crystal  method  remark  W_sep [J/m2]
P-4m2 AlInAs2(100) [zincblende (110)] on Pm-3m BaSnO3(110), fit 3  ML-r2SCAN+rVV10  this method failed a lab check  1.93
BaB2Se6 (001)/Ge2Sb2Te5 (0001)  ML-r2SCAN+rVV10  this method failed a lab check  0.26
P63/mmc Ti2AlN(0001) on I4/mmm OsAl2(001)  ML-r2SCAN+rVV10  this method failed a lab check  3.84
TaC (100)/BP (110)  ML-r2SCAN+rVV10  this method failed a lab check  1.52